A fitted model's guesses for materials that may not exist (not first-principles results):

At the ML model of a dielectric-dependent hybrid with spin–orbit coupling level, β-Al0.5In0.5GaO3/β-In0.25Ga1.75O3 on β-Al1.5In0.5O3(−201) (remark: this method failed a lab check) shows a valence band discontinuity ΔE_v (positive if higher in β-Al0.5In0.5GaO3) of 0.3 eV.
At the ML model of a dielectric-dependent hybrid with spin–orbit coupling level, the KTa0.75Nb0.25O3/PbHf0.5Ti0.5O3 heterojunction on BiAl0.25Sc0.75O3(001) (remark: this method failed a lab check) shows a valence band discontinuity ΔE_v (positive if higher in KTa0.75Nb0.25O3) of -1.1 eV.
According to an ML model of a dielectric-dependent hybrid with spin–orbit coupling, the Sr0.5Pb0.5SnO3/LaAl0.5Ga0.5O3 heterojunction on SrHfO3(001) (remark: this method failed a lab check) has a valence band discontinuity ΔE_v (positive if higher in Sr0.5Pb0.5SnO3) of 0.3 eV.
According to an ML model of a dielectric-dependent hybrid with spin–orbit coupling, Ba0.5Sr0.5Zr0.75Hf0.25O3/Ba0.5Ca0.5Zr0.75Ge0.25O3 on Ca0.5Pb0.5ZrO3(001) (remark: this method failed a lab check) has a valence band discontinuity ΔE_v (positive if higher in Ba0.5Sr0.5Zr0.75Hf0.25O3) of -0.1 eV.
According to an ML model of a dielectric-dependent hybrid with spin–orbit coupling, the LaAl0.75Lu0.25O3/KTa0.5Sb0.5O3 heterojunction on BaSn0.75Ge0.25O3(001) (remark: this method failed a lab check) has a valence band discontinuity ΔE_v (positive if higher in LaAl0.75Lu0.25O3) of 0.5 eV.
At the ML model of a dielectric-dependent hybrid with spin–orbit coupling level, the β-Al0.5In0.5GaO3/β-Al0.5In0.25Ga1.25O3 heterojunction on β-Al0.5In0.25Ga1.25O3(001) (remark: this method failed a lab check) shows a valence band discontinuity ΔE_v (positive if higher in β-Al0.5In0.5GaO3) of 0.1 eV.
According to an ML model of a dielectric-dependent hybrid with spin–orbit coupling, the Na0.5Ag0.5NbO3/CaSnO3 heterojunction on La0.5Bi0.5Ga0.75Sc0.25O3(001) (remark: this method failed a lab check) has a valence band discontinuity ΔE_v (positive if higher in Na0.5Ag0.5NbO3) of 1.6 eV.
At the ML model of a dielectric-dependent hybrid with spin–orbit coupling level, the KTaO3/BiGa0.5Lu0.5O3 heterojunction on SrTiO3(001) (remark: this method failed a lab check) shows a valence band discontinuity ΔE_v (positive if higher in KTaO3) of -1.1 eV.
At the ML model of a dielectric-dependent hybrid with spin–orbit coupling level, the SrZr0.25Ge0.75O3/PbSnO3 heterojunction on AgNbO3(001) (remark: this method failed a lab check) shows a valence band discontinuity ΔE_v (positive if higher in SrZr0.25Ge0.75O3) of -0.6 eV.
At the ML model of a dielectric-dependent hybrid with spin–orbit coupling level, KTa0.5Sb0.5O3/AgTaO3 on SrTiO3(001) (remark: this method failed a lab check) shows a valence band discontinuity ΔE_v (positive if higher in KTa0.5Sb0.5O3) of -1.2 eV.
At the ML model of a dielectric-dependent hybrid with spin–orbit coupling level, β-In0.5Ga1.5O3/β-AlGaO3 on β-In0.25Ga1.75O3(010) (remark: this method failed a lab check) shows a valence band discontinuity ΔE_v (positive if higher in β-In0.5Ga1.5O3) of 0.0 eV.
According to an ML model of a dielectric-dependent hybrid with spin–orbit coupling, NaTaO3/LaScO3 on AgSbO3(001) (remark: this method failed a lab check) has a valence band discontinuity ΔE_v (positive if higher in NaTaO3) of -0.3 eV.
According to an ML model of a dielectric-dependent hybrid with spin–orbit coupling, the BiAl0.75Sc0.25O3/NaNbO3 heterojunction on SrTiO3(001) (remark: this method failed a lab check) has a valence band discontinuity ΔE_v (positive if higher in BiAl0.75Sc0.25O3) of 0.8 eV.
At the ML model of a dielectric-dependent hybrid with spin–orbit coupling level, the K0.5Ag0.5TaO3/BaTiO3 heterojunction on K0.5Na0.5NbO3(001) (remark: this method failed a lab check) shows a valence band discontinuity ΔE_v (positive if higher in K0.5Ag0.5TaO3) of -0.1 eV.
At the ML model of a dielectric-dependent hybrid with spin–orbit coupling level, the β-Al1.25In0.5Ga0.25O3/β-AlIn0.5Ga0.5O3 heterojunction on β-Al1.5Ga0.5O3(010) (remark: this method failed a lab check) shows a valence band discontinuity ΔE_v (positive if higher in β-Al1.25In0.5Ga0.25O3) of -0.1 eV.
According to an ML model of a dielectric-dependent hybrid with spin–orbit coupling, β-Al1.5In0.25Ga0.25O3/β-Al0.75In0.5Ga0.75O3 on β-AlIn0.25Ga0.75O3(−201) (remark: this method failed a lab check) has a valence band discontinuity ΔE_v (positive if higher in β-Al1.5In0.25Ga0.25O3) of -0.5 eV.
According to an ML model of a dielectric-dependent hybrid with spin–orbit coupling, Sr0.5Pb0.5SnO3/LaScO3 on Ba0.5Pb0.5HfO3(001) (remark: this method failed a lab check) has a valence band discontinuity ΔE_v (positive if higher in Sr0.5Pb0.5SnO3) of 0.4 eV.
According to an ML model of a dielectric-dependent hybrid with spin–orbit coupling, the La0.5Bi0.5Al0.25Sc0.75O3/BaHf0.5Sn0.5O3 heterojunction on KNbO3(001) (remark: this method failed a lab check) has a valence band discontinuity ΔE_v (positive if higher in La0.5Bi0.5Al0.25Sc0.75O3) of 1.3 eV.
According to an ML model of a dielectric-dependent hybrid with spin–orbit coupling, the La0.5Bi0.5Al0.5Lu0.5O3/PbTiO3 heterojunction on Y0.5Bi0.5ScO3(001) (remark: this method failed a lab check) has a valence band discontinuity ΔE_v (positive if higher in La0.5Bi0.5Al0.5Lu0.5O3) of -0.5 eV.
At the ML model of a dielectric-dependent hybrid with spin–orbit coupling level, the SrHfO3/AgNbO3 heterojunction on KNbO3(001) (remark: this method failed a lab check) shows a valence band discontinuity ΔE_v (positive if higher in SrHfO3) of -1.2 eV.
According to an ML model of a dielectric-dependent hybrid with spin–orbit coupling, the Sr0.5Ca0.5TiO3/LaGaO3 heterojunction on LaAlO3(001) (remark: this method failed a lab check) has a valence band discontinuity ΔE_v (positive if higher in Sr0.5Ca0.5TiO3) of 0.2 eV.
According to an ML model of a dielectric-dependent hybrid with spin–orbit coupling, the β-In0.5Ga1.5O3/β-Al1.5In0.5O3 heterojunction on β-Al0.5Ga1.5O3(−201) (remark: this method failed a lab check) has a valence band discontinuity ΔE_v (positive if higher in β-In0.5Ga1.5O3) of 0.4 eV.
At the ML model of a dielectric-dependent hybrid with spin–orbit coupling level, the LaIn0.5Y0.5O3/SrHf0.5Sn0.5O3 heterojunction on KTaO3(001) (remark: this method failed a lab check) shows a valence band discontinuity ΔE_v (positive if higher in LaIn0.5Y0.5O3) of 0.7 eV.
According to an ML model of a dielectric-dependent hybrid with spin–orbit coupling, the BaSnO3/LaLu0.75Y0.25O3 heterojunction on Ba0.5Pb0.5Zr0.5Sn0.5O3(001) (remark: this method failed a lab check) has a valence band discontinuity ΔE_v (positive if higher in BaSnO3) of -0.8 eV.